Estimates, from a fitted model

# ML-estimated longitudinal sound speed [mm/μs]
Tb2LaCs3Br12 is 2.35
K8Zn16.05Cu1.95Sb28 is 3.40
Y2GeCl2 is 4.12
Au6Co2In is 3.42
La2Se2O9 is 5.0
Ta6Sr4N12Se is 5.6
HfCaSb is 4.01
Tl2Ga0.04Ge0.96S3 is 2.46